Crystal  Symmetry  Case  Method  Remark  Transition level above valence band (0/-1) [eV]
InP  F-43m  Zn atom occupying an In lattice site  ML-r²SCAN with HSE06 band edges  further charges may be stable  0.04
WTe2  P63/mmc  Nb atom occupying a W lattice site  ML-HSE06  further charges may be stable  0.16